Estimates, from a fitted model

# ML-estimated electrical resistivity [μΩ cm]; ML-estimated atomic volume [Å^3]
Co0.6Fe1.4Si, 97, 11.1
Fe10Ni3N4, 120, 10.6
Co2Mn0.92Si0.08Al, 84, 11.7